# A fitted model's guesses

Crystal & Symmetry & System & Theory & Remark & Donor level (1+/0) below Ec [eV] \\
\hline
Zn3Ga3Te4Se2 & C2, No. 5 & Mg_Zn defect & ML-HSE06 & further charges may be stable & 1.66 \\